Machine-learning estimates, not calculations

HfZrO4 [Pc], nearest-neighbor pair of C replacing an O atom and Ba in place of one Zr atom, an ordered alloy by estimated HSE06 (remark: shallow levels aren't counted) => -2/-4 charge-state transition energy above the VBM 4.12 eV